Surrogate-model predictions

4H-SiC (space group P63mc), Sn_Si-V_C pair
functional: ML-HSE06
binding energy (positive if they attract) (Fermi level at mid-gap): 1.42 eV

HfO2 (space group P21/c), vacancy-assisted Si on O sites (with V_O) carrying total charge -2, monoclinic
functional: ML-r2SCAN
activation energy for migration: 3.31 eV

θ-Al2O3, Co(i) with charge +2
functional: estimated HSE06
rate-limiting migration barrier: 0.42 eV

beta-Si3N4, nearest-neighbor pair of an O_i interstitial and Al on the Si site
functional: ML-estimated HSE06
pair binding energy at total charge -3: -0.82 eV

zircon, ZrSiO4, P at a site normally held by Si adjacent to Ta at a site normally held by Zr
functional: surrogate HSE06
remark: shallow levels aren't counted
ε(-1/-2) referenced to the valence band edge: 6 eV

ZrO2 (space group P21/c), mobile interstitial Ta carrying total charge +3, monoclinic
functional: surrogate HSE06
diffusion barrier: 2.49 eV

HfZrO4 (space group Pc), Cd on the Hf site next to Cu substituting for Hf, an ordered alloy
functional: ML-predicted HSE06
complex binding energy, Cd_Hf(0) + Cu_Hf(0) → Cd_Hf–Cu_Hf(0): 0.97 eV

hafnon, HfSiO4, Cu on Si's site next to Y on Hf's site
functional: surrogate HSE06
defect-pair binding energy for Cu_Si(+1) + Y_Hf(0) → Cu_Si–Y_Hf(+1): 0.42 eV

α-quartz SiO2, As in place of one Si atom paired with a B_Si substitution
functional: ML-estimated HSE06
remark: shallow levels aren't counted
energy of the +1/0 transition below the conduction band bottom: 7.05 eV

WS2, mobile interstitial Cu in charge state +2, bulk 2H
functional: ML-estimated r2SCAN
migration energy: 0.61 eV

wurtzite GaN, C_Ga-Li_i pair
functional: ML-HSE06
remark: shallow levels aren't counted
ε(+1/0) referenced to the valence band edge: 2.9 eV

InGaZnO4 (space group P2/m), one Ge atom in place of a host Zn atom as a nearest neighbour of the Ti-on-Ga substitution, an ordered alloy
functional: ML-HSE06
binding energy (positive if they attract) (Ge_Zn(+2) + Ti_Ga(+1) → Ge_Zn–Ti_Ga(+3)): -0.59 eV

wurtzite AlN, first-neighbour pair formed by a single Si atom replacing Al and the Co interstitial
functional: estimated HSE06
remark: shallow levels aren't counted
transition level above valence band (+3/+2): 1 eV

rutile SnO2 (space group P42/mnm), substitutional Hf on the Sn sublattice paired with a vacant O site
functional: ML-estimated HSE06
binding energy (positive if they attract) (Hf_Sn(0) + v_O(0) → Hf_Sn–v_O(0)): -0.3 eV

C (space group Fd-3m), Ag interstitial [+2], diamond-cubic
functional: surrogate HSE06
rate-limiting migration barrier: 2.08 eV

fluorite-type CoSi2, C_Co–V_Co complex
functional: estimated r2SCAN
long-range migration barrier: 2.78 eV

rutile GeO2, K_i interstitial beside a Ge vacancy
functional: estimated HSE06
binding energy of the complex formed via v_Ge(-2) + K_i(+1) → v_Ge–K_i(-1): 2.61 eV

β-Ga2O3, nearest-neighbour pair of the Ga monovacancy and La substituting for Ga
functional: ML-estimated HSE06
binding energy (attraction positive) for La_Ga(0) + v_Ga(0) → La_Ga–v_Ga(0): 1.34 eV

c-BAs, Mg_B-F_i pair
functional: surrogate HSE06
remark: shallow levels aren't counted
depth of the 0/-2 level below the CBM: 0.83 eV

SnO (space group P4/nmm), I_O with a neighbouring V_O in the +3 charge state, tetragonal
functional: estimated HSE06
energy barrier for diffusion (excluding formation): 2.12 eV

MgO (space group Fm-3m), Hf_Mg-Cr_i complex
functional: surrogate HSE06
binding energy (positive if they attract) (between neutral defects): 0.98 eV

ZnO (space group P63mc), Co migration by the interstitial mechanism, wurtzite, charge +1
functional: estimated HSE06
migration energy: 0.81 eV

zinc-blende GaAs, Si_Ga substitution paired with an extra, interstitial oxygen atom
functional: ML-estimated HSE06
binding energy (positive if they attract) (Si_Ga(+1) + O_i(0) → Si_Ga–O_i(+1)): 0.32 eV

bixbyite In2O3, F on O's site next to interstitial N
functional: surrogate HSE06
binding energy (positive if they attract) (F_O(+1) + N_i(+2) → F_O–N_i(+3)): -0.73 eV